Ti-Sn compound Ti$_3$Sn (space group No. 194) by ML-DFT-r2SCAN => resistivity at 300 K 77 μΩ cm